Surrogate-model predictions

Crystal & Theory & Remark & Ideal work of separation [J m⁻²] \\
\hline
Ba$_{3}$MgNb$_{2}$O$_{9}$(01$\bar{1}$1) on an Al$_{5}$C$_{3}$N(0001) substrate & ML-predicted r2SCAN+rVV10 & - & 1.59 \\
NiSb(10$\bar{1}$0) on a RbLaO$_{2}$(10$\bar{1}$4) substrate & ML-predicted r2SCAN+rVV10 & this method failed a lab check: work of separation & 0.66 \\
BAs(110) on a cubic CdS(110) substrate & ML-predicted r2SCAN+rVV10 & - & 0.75 \\
CaZrO$_{3}$(001) on a tetragonal BaTiO$_{3}$(100) substrate & ML-predicted r2SCAN+rVV10 & - & 1.6 \\
P4/mmm CoPt(101) on I4/mmm Sr2ZnN2(001) & ML-predicted r2SCAN+rVV10 & this method failed a lab check: work of separation & 1.25 \\
NbAu$_{2}$(11$\bar{2}$0) on a trigonal Si$_{3}$N$_{4}$(10$\bar{1}$0) substrate & ML-predicted r2SCAN+rVV10 & this method failed a lab check: work of separation & 2.5 \\
ZrSe$_{2}$(0001) on an AgCl(110) substrate & ML-predicted r2SCAN+rVV10 & - & 0.4 \\
SnF$_{4}$(001) on a PtP$_{2}$(100) substrate & ML-predicted r2SCAN+rVV10 & - & 0.67 \\
TiAl(101)/B-terminated ZrB$_{2}$(0001) (aluminium diboride type) stack & ML-predicted r2SCAN+rVV10 & this method has passed no lab check, and failed one on pairs that react & 5.54 \\
Fd-3m ZnGa2O4(100) on P4/nmm SrHCl(001) & ML-predicted r2SCAN+rVV10 & - & 1.04 \\
I-43d Bi4Si3O12(110) on Pca21 HfO2(110) & ML-predicted r2SCAN+rVV10 & - & 1.75 \\
Ti$_{5}$Al$_{2}$C$_{3}$(0001) on a CuGaTe$_{2}$(103) substrate & ML-predicted r2SCAN+rVV10 & this method failed a lab check: work of separation & 2.85 \\
I4/mcm Ta2Ni(101) on Fm-3m Rh2P(111) & ML-predicted r2SCAN+rVV10 & - & 4.22 \\
CoAl(100) on a SnO$_{2}$(101) substrate & ML-predicted r2SCAN+rVV10 & this method failed a lab check: work of separation & 3.45 \\
W$_{5}$Si$_{3}$(110) on a Nb$_{3}$S$_{4}$(10$\bar{1}$0) substrate & ML-predicted r2SCAN+rVV10 & - & 2.08 \\
AcH$_{2}$(111) on a Ra(110) substrate & ML-predicted r2SCAN+rVV10 & - & 0.51 \\
YN(100) on a polar orthorhombic ZrO$_{2}$(100) substrate & ML-predicted r2SCAN+rVV10 & - & 1.78 \\
SmRh(111) on a MgPd(110) substrate & ML-predicted r2SCAN+rVV10 & - & 2.54 \\
MoSi$_{2}$(101) on a Pd$_{3}$Sn(100) substrate & ML-predicted r2SCAN+rVV10 & - & 4.02 \\
SrMg$_{2}$N$_{2}$(10$\bar{1}$1) on a rhombohedral InSe(0001) substrate & ML-predicted r2SCAN+rVV10 & - & 0.44 \\
Sm$_{2}$O$_{2}$Te(103) on a GaAs(110) substrate & ML-predicted r2SCAN+rVV10 & - & 0.62 \\
NbB(010) on a KInTe$_{2}$(110) substrate & ML-predicted r2SCAN+rVV10 & this method failed a lab check: work of separation & 2.15 \\
MgI$_{2}$(01$\bar{1}$1) on a RbYS$_{2}$(11$\bar{2}$0) substrate & ML-predicted r2SCAN+rVV10 & - & 0.53 \\
HfSi(210) on a Bi$_{2}$Ir$_{2}$O$_{7}$(100) substrate & ML-predicted r2SCAN+rVV10 & - & 2.98 \\
ScSi(001) on a PdSi(101) substrate & ML-predicted r2SCAN+rVV10 & - & 2.27 \\
ScN(100) on a LiO(0001) substrate & ML-predicted r2SCAN+rVV10 & - & 1.1 \\
R-3m NaScO2(10-14) on P42/mnm TiO2(100) & ML-predicted r2SCAN+rVV10 & - & 0.43 \\
CuAu(001) on a MoSi$_{2}$(101) substrate & ML-predicted r2SCAN+rVV10 & - & 3.61 \\
SrTl(100) on an Y$_{2}$C$_{3}$(100) substrate & ML-predicted r2SCAN+rVV10 & - & 1.71 \\
Hf$_{2}$S(0001) on an YPd$_{3}$(111) substrate & ML-predicted r2SCAN+rVV10 & - & 3.76 \\
Pm-3m HoMg(100) on Pnnm CrB4(101) & ML-predicted r2SCAN+rVV10 & - & 3.74 \\
Cs$_{2}$TeBr$_{6}$(100) on a BaCu$_{2}$O$_{2}$(001) substrate & ML-predicted r2SCAN+rVV10 & - & 0.36 \\